Machine-learning estimates, not calculations

With estimated hybrid DFT (HSE06), we obtain for In on Hf's site next to a vacancy of Hf in monoclinic HfO2 [P21/c] a pair binding energy for In(Hf)^× + V(Hf)^• ⇌ (In(Hf)-V(Hf))^• (energy cost of separating the pair) of 0.71 eV.